Machine-learning estimates, not calculations

[ML-predicted HSE06] crystalline InGaZnO4, with Ga and Zn ordered in rows, Be occupying one Ga site as a nearest neighbour of a single Ta atom replacing Zn: binding energy (positive if they attract) (Be_Ga(-1) + Ta_Zn(+2) → Be_Ga–Ta_Zn(+1)) = 0.9 eV
[ML-predicted HSE06] alpha-Al2O3 [R-3c], one Ca atom in place of a host Al atom as a nearest neighbour of Be on the Al sublattice: binding energy evaluated at the valence band's top = 0.27 eV
[ML-predicted HSE06] bixbyite In2O3 [Ia-3], Sn_In-Be_i complex: binding energy at E_F = the conduction band's bottom = -0.72 eV
[estimated HSE06] zinc-blende GaSb, Ag_Ga-Al_Ga complex: energy released by the reaction Ag_Ga(0) + Al_Ga(0) → Ag_Ga–Al_Ga(0) = 0.04 eV
[estimated HSE06] o-HfO2 [Pca21], Ni at an interstitial site and a vacancy left by a missing Hf atom side by side: complex binding energy with E_F at the conduction band's bottom = 0.3 eV
[ML-predicted HSE06] monoclinic ZrO2, Ba_Zr-Ni_i pair: binding energy when E_F lies at the conduction band's bottom = 0.22 eV
[ML-HSE06] bulk 2H-WS2, complex of C substituting for S and a Mo_W substitution: energy released by the reaction C_S(0) + Mo_W(0) → C_S–Mo_W(0) = -0.06 eV
[ML-HSE06] HfSiO4 [I41/amd], S at a site normally held by O and an extra Ni atom between lattice sites on neighbouring sites: complex binding energy for total charge +6 = -2.08 eV
[surrogate HSE06] α-GaN, Fe interstitial immediately neighbouring interstitial F (remark: shallow levels aren't counted): transition level above valence band (+1/0) = 1.49 eV
[estimated HSE06] β-Si3N4, Si_N substitutional defect with Sn at a site normally held by Si as its nearest neighbour (remark: shallow levels aren't counted): -1/-3 level, VBM-referenced = 4.99 eV
[ML-HSE06] anatase (TiO2), Cl occupying one O site directly beside a single Cl atom replacing O (remark: shallow levels aren't counted): ε(+6/+4) measured down from the conduction band edge = 2.75 eV
[ML-predicted HSE06] wurtzite AlN [P63mc], substitutional hafnium on the aluminum sublattice next to a Li_i interstitial (remark: shallow levels aren't counted): energy of the +2/+1 transition below the conduction band bottom = 1.52 eV
[ML-HSE06] 2H-WSe2, Na on the W site next to a S_Se substitution (remark: shallow levels aren't counted): E(-2/-3) − E_VBM = 1.15 eV
[ML-estimated HSE06] zinc-blende BAs, 1NN complex of a single Cd atom replacing B with the P_As substitutional defect (remark: shallow levels aren't counted): location of ε(+1/0) above the valence band edge = 0.06 eV
[estimated HSE06] HfZrO4 [Pc], extra, interstitial K atom beside substitutional Sc on the Hf sublattice, an ordered alloy (remark: shallow levels aren't counted): ε(0/-2) − E_V = 5.49 eV
[ML-estimated HSE06] silicon, interstitial H next to interstitial Ni: pair binding energy (H_i(-1) + Ni_i(0) → H_i–Ni_i(-1)) = 0.6 eV
[ML-predicted HSE06] zincite (ZnO), In occupying one Zn site paired with Re substituting for Zn at nearest-neighbour distance (remark: shallow levels aren't counted): transition level above valence band (+3/+2) = 1.52 eV
[ML-estimated r2SCAN] C [Fd-3m], interstitial Cd diffusion, diamond-cubic, charge 0: energy barrier for diffusion (excluding formation) = 4.04 eV
[ML-estimated HSE06] 3C-SiC [F-43m], nearest-neighbor pair of substitutional S on the C sublattice and S substituting for C (remark: shallow levels aren't counted): +4/+3 thermodynamic level below the CBM = 0.55 eV
[surrogate HSE06] bixbyite Y2O3, Ge occupying one Y site next to Ga on the O sublattice: charge-neutral pair binding energy = 3.17 eV
[ML-predicted HSE06] germanium, complex of the Pt_Ge substitutional defect and interstitial Cr at nearest-neighbour separation (remark: shallow levels aren't counted): thermodynamic 0/-1 level above the valence band = 0.73 eV
[ML-predicted HSE06] β-Ga2O3, substitutional antimony on the gallium sublattice beside a potassium atom occupying a gallium site (remark: shallow levels aren't counted): transition level above valence band (+1/0) = 0.97 eV
[ML-estimated HSE06] zinc-blende InP, Ga_P substitutional defect paired with a single Mn atom replacing In at nearest-neighbour distance: binding energy (positive if they attract) (Ga_P(0) + Mn_In(-1) → Ga_P–Mn_In(-1)) = 0.68 eV
[estimated HSE06] GaAs [F-43m], Cd migration by the vacancy mechanism, zinc-blende, on Ga's site, paired with a vacancy of Ga, charge -4: migration barrier = 2.07 eV